{"formula": "In(101) on Ga2O3(11−20) (corundum structure)", "xc": "ML-r2SCAN+rVV10 with HSE06 band edges", "electron barrier [eV]": 0.35}
{"formula": "Au(111)–orthorhombic perovskite-structured CaZrO3(001) interface", "xc": "ML-r2SCAN+rVV10 with HSE06 band edges", "electron barrier [eV]": 2.66}
{"formula": "CoAl(110)–orthorhombic perovskite-structured LaInO3(100) interface", "xc": "ML-r2SCAN+rVV10 with HSE06 band edges", "electron barrier [eV]": 1.22}
{"formula": "Al(111)–zircon-structured YVO4(100) interface", "xc": "ML-r2SCAN+rVV10 with HSE06 band edges", "electron barrier [eV]": 0.24}
{"formula": "Sn(100)–monoclinic tungsten trioxide-structured WO3(001) interface", "xc": "ML-r2SCAN+rVV10 with HSE06 band edges", "electron barrier [eV]": 0.21}
{"formula": "Ag(001)–lithium niobate-structured LiNbO3(11−20) interface", "xc": "ML-r2SCAN+rVV10 with HSE06 band edges", "electron barrier [eV]": 0.69}
{"formula": "Ir(111)–baryte-structured BaSO4(001) interface", "xc": "ML-r2SCAN+rVV10 with HSE06 band edges", "electron barrier [eV]": 4.75}
{"formula": "Cd(0001)–X2 oxyorthosilicate-structured Y2SiO5(001) interface", "xc": "ML-r2SCAN+rVV10 with HSE06 band edges", "electron barrier [eV]": 3.03}
{"formula": "Sn(100) on BaWO4(001) (scheelite structure)", "xc": "ML-r2SCAN+rVV10 with HSE06 band edges", "electron barrier [eV]": 2.15}
{"formula": "Ag(001) on Al-ended LiAlO2(101) (γ-LiAlO2 structure)", "xc": "ML-r2SCAN+rVV10 with HSE06 band edges", "electron barrier [eV]": 3.25}
{"formula": "CuZn(110)–zabuyelite-structured Li2CO3(001) interface", "xc": "ML-r2SCAN+rVV10 with HSE06 band edges", "electron barrier [eV]": 4.09}
{"formula": "NiAl(110)–bismite-structured Bi2O3(010) interface", "xc": "ML-r2SCAN+rVV10 with HSE06 band edges", "electron barrier [eV]": 1.05}
{"formula": "Mo(110)–A-type sesquioxide-structured La2O3(0001) interface", "xc": "ML-r2SCAN+rVV10 with HSE06 band edges", "electron barrier [eV]": 1.34}
{"formula": "Al(001) on MgTiO3(0001) (ilmenite structure)", "xc": "ML-r2SCAN+rVV10 with HSE06 band edges", "electron barrier [eV]": 1.06}
{"formula": "Ga(010)–orthorhombic perovskite-structured LaScO3(100) interface", "xc": "ML-r2SCAN+rVV10 with HSE06 band edges", "electron barrier [eV]": 2.13}
{"formula": "CuPd(110)–monazite-structured LaPO4(001) interface", "xc": "ML-r2SCAN+rVV10 with HSE06 band edges", "electron barrier [eV]": 3.66}